Machine-learning estimates, not calculations

compound & method & remark & work of separation [J/m²] \\
\hline
orthorhombic SrRuO₃(010)/cubic AlP(100) junction & ML-r²SCAN+rVV10 & this method failed a lab check: work of separation & 2.46 \\
Pm-3m Ni3Ge(111) on Pnma IrSi(101) & ML-r²SCAN+rVV10 & - & 3.64 \\
Pm-3m TiIr3(100) on Fm-3m SnF3(100) & ML-r²SCAN+rVV10 & this method failed a lab check: work of separation & 1.59 \\
hexagonal TiB₂(0001)/rhombohedral Ni₃C(01-12) junction & ML-r²SCAN+rVV10 & - & 5.49 \\
rhombohedral RbTbS₂(10-14)/antifluorite K₂Te(110) junction & ML-r²SCAN+rVV10 & - & 0.34 \\
fcc Ag(100)/tetragonal Tb₂O₂Te(103) junction & ML-r²SCAN+rVV10 & this method failed a lab check: work of separation & 1.01 \\
tetragonal TiSb₂(112)/monoclinic TaTe₂(20-1) junction & ML-r²SCAN+rVV10 & - & 0.64 \\
fcc Pb(111)/TiSi₂(010) (Cmcm) junction & ML-r²SCAN+rVV10 & - & 1.81 \\
β-W(111)/trigonal SrMg₂Sb₂(0001) junction & ML-r²SCAN+rVV10 & this method failed a lab check: work of separation & 2.61 \\
cubic YPt₃(110)/rhombohedral KHoS₂(10-14) junction & ML-r²SCAN+rVV10 & this method failed a lab check: work of separation & 1.85 \\
orthorhombic Co₂Si(101)/tetragonal BaSe₃(101) junction & ML-r²SCAN+rVV10 & this method failed a lab check: work of separation & 2.39 \\
cubic SrTl(111)/cubic Ca(111) junction & ML-r²SCAN+rVV10 & - & 1.29 \\
I4/mcm BaTe2(112) on P-4m2 AlGaAs2(100) [zincblende (110)] & ML-r²SCAN+rVV10 & - & 0.76 \\
TaSi₂(10−11) (C40 structure) with an Ir(111) overlayer & ML-r²SCAN+rVV10 & this method has passed no lab check, and failed one on pairs that react & 4.57 \\
Pnma SrSnO3(001) on Fm-3m Rb2Se(110) & ML-r²SCAN+rVV10 & - & 0.87 \\
bcc W(111)/tetragonal SrWO₄(001) junction & ML-r²SCAN+rVV10 & this method failed a lab check: work of separation & 1.8 \\